Neural-network predictions for known or invented materials (not first-principles results)

We ran ML-r²SCAN+rVV10 with HSE06 band edges on monolayer SnS2 on CuZn(110) (remark: this method failed a lab check) and found that its electron barrier is 0.66 eV.

When the Ru (112̄0)–1L antimonene interface is calculated with ML-r²SCAN+rVV10 with HSE06 band edges (remark: this method failed a lab check), the electron barrier is 1.01 eV.

We ran ML-r²SCAN+rVV10 with HSE06 band edges on the VS₂–1L MoSi₂N₄ interface (remark: this method failed a lab check) and found that its electron barrier is 1.86 eV.

When monolayer PtTe2 on NbC(100) is calculated with ML-r²SCAN+rVV10 with HSE06 band edges (remark: this method failed a lab check), the electron barrier is 0.50 eV.